These notes report only estimates from a machine-learned model of what the named methods would give, not calculations or measurements. Some random noise has been added.

ML-estimated r2SCAN puts the dopant segregation energy for one B atom in an interstitial position in the interfacial region of YGa2 (relaxed from COD 1523117)/SiGe(110) (remark: an idealized interface) at -3.1 eV.
The value we adopt for the ML-estimated r2SCAN segregation energy per atom (most stable interface position minus a position inside the semiconductor) of interstitial Nb at the Si(110) face beneath a layer of Os (remark: an idealized interface) is -1.7 eV.
With the ML-estimated r2SCAN functional, the best-site segregation energy for substitutional N at the buried interface of IrSn-covered Si(001) (remark: an idealized interface) works out to -1.4 eV.
Question: For one Au atom in an interstitial position placed at the Ta5Si3 (relaxed from COD 1528331)-on-Si(111) interface (remark: an idealized interface), what is the segregation energy in ML-estimated r2SCAN? Answer: -1.63 eV.
For the segregation energy (final minus initial energy as the dopant leaves the semiconductor interior for the best interface site) for interstitial Ru at an interface site in the Sr5Si3 (relaxed from COD 8101453)/SiGe(001) stack (remark: an idealized interface), the ML-estimated r2SCAN value is -0.8 eV.
